Estimates only: a machine-learned model predicted what each named method would give, and no value below is a calculation or measurement. Some random noise has been added.

Question: For one niobium atom in an interstitial position at the junction of alpha-FeSi2 and Ge (100) (remark: an idealized interface), what is the bulk-to-interface segregation energy in surrogate DFT (r2SCAN)? Answer: -3.63 eV.
The surrogate hybrid DFT (HSE06) binding energy (positive if they attract) (between neutral defects) for a defect pair of substitutional vanadium on the Si site and substitutional Nb on the Ge site in zinc-blende SiGe (an ordered alloy) is about 1.5 eV.
Note that the surrogate r2SCAN+rVV10 work of adhesion (energy per area to part the interface into relaxed surfaces, leaving the impurity where the energy is lower) for Os (0001) on C54-structured TiSi2 (010) with 1.1e15 carbon atoms per square centimetre where the two meet (remark: this method has passed no lab check, and failed one on pairs that react) is 3.6 J m-2.
Evaluating the association energy (> 0 is attractive) for neutral pair from neutral constituents for a complex of a substitutional nitrogen impurity at the oxygen site and boron in an interstitial position (N_O–B_i) in beta-gallium(III) oxide (#12) with surrogate hybrid DFT (HSE06) gives about 3.4 eV.
Going by surrogate DFT (r2SCAN), the minimum segregation energy (interface minus semiconductor interior, at the most favourable site) for interstitial iron placed at the Yb (fcc)-on-Ge (110) interface (remark: an idealized interface) should be -2.9 eV.
What does surrogate hybrid DFT (HSE06) give for the overall binding energy of a vacancy with one Al and one Bi on neighbouring lattice sites in Si (silicon) (remark: all defects neutral)? about 3.16 eV.
Surrogate DFT (r2SCAN) predicts the bulk-to-interface segregation energy for the cobalt interstitial where Sb meets Ge (110) (remark: an idealized interface) to be -0.9 eV.
Entry for the interface between Ni (111) and ZrN (110) containing 9.0 atoms of chlorine per square nanometre (remark: this method has passed no lab check, and failed one on pairs that react): surrogate r2SCAN+rVV10 relaxed separation energy per unit area = 0.54 J m-2.
Entry for aluminum on the Si sublattice placed at the HfZn2-on-Si (110) interface (remark: an idealized interface): surrogate DFT (r2SCAN) energy of segregation (dopant at the optimal interface site minus dopant in the semiconductor) = -1.6 eV.
Result for an interstitial manganese atom bound to a vacant site bordered by two Al in substitutional positions in diamond-cubic germanium (Fd-3m, cubic), surrogate hybrid DFT (HSE06) level, sequential binding energy (energy with which the preformed neutral cluster holds one further neutral interstitial): about 2.98 eV.
Note on Ru (0001) in contact with MgO (110) across an interface containing 12.9 atoms/nm² of hydrogen (remark: not checked against measurements): relaxed work of separation with surrogate DFT (r2SCAN) is 1.2 J m-2.
The surrogate hybrid DFT (HSE06) result for the trapping energy (energy released when the neutral cluster binds one more neutral interstitial) of a monovacancy with two Mg substituted in its first shell in Ge with a single chromium interstitial attached is about 1.5 eV.
Entry for a film of Cr (110) on tungsten carbide-structured TaN (10-10) with an amount of fluorine equivalent to 0.58 ML at the interface (remark: this method has passed no lab check, and failed one on pairs that react): surrogate r2SCAN+rVV10 separation energy per unit area (after relaxation, impurity kept on the side that minimizes the energy) = 0.4 J m-2.
For a film of TiN (001) on NiGe (111) with chlorine at 11.0 atoms per nm² at the interface (remark: not checked against measurements), the surrogate DFT (r2SCAN) interfacial work of separation is 0.8 J m-2.
Using surrogate hybrid DFT (HSE06), we find that the binding energy (positive if they attract) (between neutral defects) for interstitial Mn next to interstitial Ru in diamond cubic Si (Fd-3m) is 1.3 eV.
The surrogate DFT (r2SCAN) functional places the impurity-modified work of separation for the Ag (001)/W2C (111) stack with magnesium at a dose of 9.2e14 cm^-2 between the layers (remark: not checked against measurements) at 2.1 J m-2.
